Machine-learning estimates, not calculations

When interstitial N next to interstitial vanadium (V, which isn't a vacancy) in wurtzite GaN (P63mc) is calculated with ML-HSE06, the association energy (N_i[0] + vanadium_i[+] → (N_i–vanadium_i)[+], > 0 is attractive) is 2.24 eV. We ran surrogate HSE06 on substitutional La on the Hf site with a vacancy on the Hf sublattice as its nearest neighbour in baddeleyite-type HfO2 (remark: shallow levels aren't counted) and found that its transition level above valence band (-1/-3) is 2.14 eV. When Cd on Si's site next to Sn on Si's site in β-Si3N4 is calculated with ML-estimated HSE06 (remark: shallow levels aren't counted), the thermodynamic charge transition level (0/-1) from the valence band is 0.89 eV. We ran estimated r2SCAN on O-site As with an adjacent O vacancy in charge state -1 in rock-salt MgO and found that its migration enthalpy is 4.88 eV. We ran ML-predicted HSE06 on interstitial H next to interstitial Na in low quartz (SiO2) (remark: shallow levels aren't counted) and found that its ε(+2/0) above the valence band maximum is 3.68 eV. We ran ML-predicted HSE06 on Br on Ge's site next to a vacancy of Ge in diamond-cubic Ge (Fd-3m) (remark: shallow levels aren't counted) and found that its location of ε(+1/0) above the valence band edge is 0.14 eV. We ran ML-HSE06 on gallium at an oxygen site next to substitutional sodium on the indium sublattice in bixbyite In2O3 and found that its neutral binding energy is 5.26 eV. We ran surrogate HSE06 on B replacing an Al atom paired with P substituting for Al in wurtzite AlN (remark: shallow levels aren't counted) and found that its transition level for 0/-2 relative to the VBM is 4.93 eV. When the In_Ga-Mo_Ga pair in beta-Ga2O3 (C2/m) is calculated with surrogate HSE06 (remark: shallow levels aren't counted), the ε(+1/0) − E_V is 3.14 eV. We ran ML-HSE06 on the Ge_Zn-N_Se complex in zinc-blende ZnSe and found that its binding energy for all-neutral constituents is 2.11 eV. We ran ML-estimated HSE06 on substitutional Te on the O site in the first coordination shell of substitutional In on the Si site in orthorhombic Si2N2O (remark: shallow levels aren't counted) and found that its thermodynamic charge transition level (+3/+1) from the valence band is 0.6 eV. When diffusing W interstitials [+1] in ZrO2 (P21/c) (monoclinic) is calculated with ML-r2SCAN, the migration barrier is 2.89 eV. We ran ML-estimated r2SCAN on Cr(i) with charge +1 in zinc-blende ZnTe and found that its hopping barrier for long-range diffusion is 0.51 eV. When the Cd_Ge-F_i complex in quartz-type GeO2 is calculated with estimated HSE06, the neutral binding energy is 1.01 eV. We ran estimated HSE06 on the Zn_B-Ni_i complex in h-BN (P63/mmc) and found that its binding energy (positive if they attract) (Zn_B(-1) + Ni_i(+1) → Zn_B–Ni_i(0)) is 1.96 eV. When one Ti atom in place of a host Ca atom and Na on the Ca sublattice side by side in fluorite CaF2 is calculated with ML-estimated HSE06 (remark: shallow levels aren't counted), the location of ε(+1/0) above the valence band edge is 4.69 eV. We ran ML-estimated HSE06 on Se on O moving with a neighbouring V_O, q = +2 in Sc2O3 (Ia-3) (bixbyite) and found that its rate-limiting migration barrier is 2.16 eV. When substitutional Na on the Sn site immediately neighbouring a single Mn atom replacing Sn in rutile SnO2 (P42/mnm) is calculated with ML-HSE06, the reaction energy gain for Mn_Sn(+1) + Na_Sn(-1) → Mn_Sn–Na_Sn(0) is 1.82 eV. We ran estimated HSE06 on Ti at a site normally held by In adjacent to the Al_In substitutional defect in zinc-blende InP (F-43m) and found that its binding energy (positive if they attract) (between neutral defects) is -0.03 eV. We ran ML-estimated HSE06 on cadmium in place of one aluminum atom paired with a Se_O substitution in α-Al2O3 and found that its binding energy (positive if they attract) (Fermi level at the valence band's top) is 1.62 eV. We ran ML-HSE06 on a V_C vacancy beside a P atom occupying a C site in 3C-SiC (remark: shallow levels aren't counted) and found that its +1/0 ionization level above the VBM is 2.09 eV. When the Au-on-Ge substitution with one As atom in place of a host Si atom as its nearest neighbour in zinc-blende SiGe (an ordered alloy) is calculated with ML-HSE06 (remark: shallow levels aren't counted), the 0/-1 charge-state transition energy above the VBM is 0.67 eV. We ran ML-estimated r2SCAN on the +1 state of Ta(Zn) diffusing via V(Zn) in ZnS (zinc-blende) and found that its migration energy is 1.77 eV. When I on Si's site next to In on Si's site in silicon is calculated with ML-estimated HSE06 (remark: shallow levels aren't counted), the thermodynamic charge transition level (+2/+1) from the valence band is 0.71 eV.